Calculated results with some random noise added

{"formula": "zinc-blende GaAs", "sg": "F-43m", "case": "vacant Ga site paired with the O_As substitutional defect at nearest-neighbour distance", "xc": "approximate HSE06", "-1/-2 ionization level above the VBM [eV]": 0.24}
{"formula": "bixbyite In2O3", "case": "nitrogen on the oxygen site paired with tin at an indium site", "xc": "approximate HSE06", "transition level above valence band (+1/0) [eV]": 1.47}
{"formula": "diamond-cubic Ge", "case": "nearest-neighbour pair of C substituting for Ge and one N atom in place of a host Ge atom", "xc": "approximate HSE06", "0/-1 ionization level above the VBM [eV]": 0.14}
{"formula": "bixbyite Sc2O3", "case": "first-neighbour pair formed by substitutional Al on the Sc site and N occupying one O site", "xc": "approximate HSE06", "ε(+2/0) referenced to the valence band edge [eV]": 1.91}
{"formula": "SiC", "sg": "P63mc", "case": "+3 state of P atom at an interstitial site, 4H", "xc": "approximate r2SCAN", "migration barrier (within the (0 0 1) plane) [eV]": 1.77}
{"formula": "m-HfO2", "case": "Ta_Hf-N_i pair", "xc": "approximate HSE06", "remark": "Ta_Hf–N_i can rearrange into a lower defect", "thermodynamic +2/0 level above the valence band [eV]": 2.19}
{"formula": "tetragonal SrTiO3", "sg": "I4/mcm", "case": "Al on Ti's site next to a vacancy of Sr", "xc": "approximate HSE06", "remark": "sensitive to the host's soft mode; the perfect host can distort, which the reference lacks; the host may rearrange around Al_Ti–v_Sr(0); the host may rearrange around v_Sr(0)", "neutral-state association energy [eV]": 0.07}
{"formula": "HfZrO4", "sg": "Pc", "case": "Al_Zr-Ti_Hf pair, an ordered alloy", "xc": "approximate HSE06", "Fermi-level-dependent binding energy at the conduction band's bottom [eV]": -0.2}
{"formula": "garnet Y3Al5O12", "case": "Zn interstitial carrying total charge +2", "xc": "approximate r2SCAN", "migration energy (in all three dimensions) [eV]": 1.29}
{"formula": "bulk 2H-WSe2", "case": "Cl_Se substitutional defect in the first coordination shell of the Re_W substitutional defect", "xc": "approximate HSE06", "position of the +1/0 level above the VBM [eV]": 0.63}
{"formula": "β-Si3N4", "case": "magnesium at a silicon site paired with an oxygen interstitial", "xc": "approximate HSE06", "remark": "Mg_Si–O_i can rearrange into a lower defect", "charge transition level (-1/-2) below the conduction band minimum [eV]": 4.06}
{"formula": "litharge-type SnO", "case": "nearest-neighbour pair of H at an interstitial site and F substituting for O", "xc": "approximate HSE06", "binding energy (Fermi level at mid-gap) [eV]": -0.24}